Machine-learning estimates, not calculations

* P4/nmm TaMoN(001) on R-3m CuInO2(11-20): surrogate r²SCAN+rVV10 (remark: this method failed a lab check: work of separation) ideal work of separation (W_sep) 1.85 J/m^2
* P-3m1 SnSe2(0001) on P63/mmc BaAgP(0001): surrogate r²SCAN+rVV10 ideal work of separation (W_sep) 0.77 J/m^2
* CaAg (010) (Cmcm)/Ti5Te4 (110) (I4/m) junction: surrogate r²SCAN+rVV10 ideal work of separation (W_sep) 0.9 J/m^2
* lead (001) in contact with hafnium disilicide (101): surrogate r²SCAN+rVV10 (remark: this method has passed no lab check, and failed one on pairs that react) separation work 1.22 J/m^2
* I-43m Li3NbO4(100) on C2/m Ga2O3(100): surrogate r²SCAN+rVV10 ideal work of separation (W_sep) 1.59 J/m^2
* dimolybdenum boride (211) (I4/mcm)/sodium (100) (Im-3m) junction: surrogate r²SCAN+rVV10 ideal work of separation (W_sep) 1.32 J/m^2
* lanthanum oxide (110) (Ia-3)/thallium bromide (110) (Pm-3m) junction: surrogate r²SCAN+rVV10 ideal work of separation (W_sep) 0.8 J/m^2
* trititanium aluminide (10-10) (P63/mmc)/Ti2AlN (10-10) (P63/mmc) junction: surrogate r²SCAN+rVV10 ideal work of separation (W_sep) 2.95 J/m^2
* zinc oxide (11-20) (P63mc)/potassium arsenide (0001) (P63/mmc) junction: surrogate r²SCAN+rVV10 ideal work of separation (W_sep) 0.9 J/m^2
* P6/mmm TiB2(10-12) on F-43m CdS(110): surrogate r²SCAN+rVV10 (remark: this method failed a lab check: work of separation) ideal work of separation (W_sep) 1.97 J/m^2
* platinum silicide (100) (Pnma)/tantalum hemicarbide (10-10) (P-3m1) junction: surrogate r²SCAN+rVV10 ideal work of separation (W_sep) 4.72 J/m^2
* Cmcm BaPd(010) on P4/mmm TiAl(101): surrogate r²SCAN+rVV10 ideal work of separation (W_sep) 1.22 J/m^2
* aluminum (001) in contact with V-terminated vanadium aluminum carbide (0001): surrogate r²SCAN+rVV10 (remark: this method has passed no lab check, and failed one on pairs that react) separation work 4.26 J/m^2
* gold (110) (Fm-3m)/LaPb3 (110) (Pm-3m) junction: surrogate r²SCAN+rVV10 ideal work of separation (W_sep) 2.18 J/m^2
* iridium (110) (Fm-3m)/ZrIr3 (111) (Pm-3m) junction: surrogate r²SCAN+rVV10 ideal work of separation (W_sep) 5.03 J/m^2
* PtCoO2 (01-12) (R-3m)/Ta2Te3 (20-1) (C2/m) junction: surrogate r²SCAN+rVV10 ideal work of separation (W_sep) 0.83 J/m^2
* zinc (10-10) (P63/mmc)/lutetium niobate (110) (C2/c) junction: surrogate r²SCAN+rVV10 (remark: this method failed a lab check: work of separation) ideal work of separation (W_sep) 0.78 J/m^2
* arsenic (0001) (R-3m)/trinickel phosphide (110) (I-4) junction: surrogate r²SCAN+rVV10 ideal work of separation (W_sep) 1.28 J/m^2
* yttrium tetraboride (001) (P4/mbm)/barium telluride (100) (Fm-3m) junction: surrogate r²SCAN+rVV10 (remark: this method failed a lab check: work of separation) ideal work of separation (W_sep) 1.95 J/m^2
* Cu3Au (111) in contact with Ti-terminated pentatitanium trisilicide (10−11): surrogate r²SCAN+rVV10 (remark: this method has passed no lab check, and failed one on pairs that react) separation work 3.3 J/m^2
* barium zinc fluoride (110) (Cmc21)/Na2PtO2 (001) (Immm) junction: surrogate r²SCAN+rVV10 ideal work of separation (W_sep) 1.07 J/m^2
* lithium (110) in contact with VSi-terminated trivanadium silicide (001): surrogate r²SCAN+rVV10 (remark: this method has passed no lab check, and failed one on pairs that react) separation work 2.16 J/m^2
* tungsten (111) (Im-3m)/beryllium fluoride (10-10) (P3121) junction: surrogate r²SCAN+rVV10 (remark: this method failed a lab check: work of separation) ideal work of separation (W_sep) 0.84 J/m^2
* Y4C5 (100) (Pbam)/zirconium pentatelluride (010) (Cmcm) junction: surrogate r²SCAN+rVV10 ideal work of separation (W_sep) 1.25 J/m^2
* molybdenum phosphide (10-10) (P-6m2)/SrCaSn (100) (Pnma) junction: surrogate r²SCAN+rVV10 (remark: this method failed a lab check: work of separation) ideal work of separation (W_sep) 1.52 J/m^2
* barium (110) in contact with yttrium tantalate (−111): surrogate r²SCAN+rVV10 (remark: this method failed a lab check: a work of adhesion's change between two substrates) separation work 0.92 J/m^2
* Hf5Ge3 (0001) (P63/mcm)/Ba3SnO (111) (Pm-3m) junction: surrogate r²SCAN+rVV10 ideal work of separation (W_sep) 2.3 J/m^2
* scandium dodecaboride (110) (Fm-3m)/tungsten carbide (11-20) (P-6m2) junction: surrogate r²SCAN+rVV10 ideal work of separation (W_sep) 4.64 J/m^2
* ScPt (110) (Pm-3m)/molybdenum trioxide (100) (Pnma) junction: surrogate r²SCAN+rVV10 (remark: this method failed a lab check: work of separation) ideal work of separation (W_sep) 2.43 J/m^2
* P6/mmm LaZn5(10-10) on Pnma MoGe2(001): surrogate r²SCAN+rVV10 ideal work of separation (W_sep) 2.84 J/m^2
* terbium arsenide (100) (Fm-3m)/Sr2Sn (001) (Pnma) junction: surrogate r²SCAN+rVV10 (remark: this method failed a lab check: work of separation) ideal work of separation (W_sep) 0.91 J/m^2
* tungsten (110) in contact with dititanium nitride (101): surrogate r²SCAN+rVV10 (remark: this method has passed no lab check, and failed one on pairs that react) separation work 3.72 J/m^2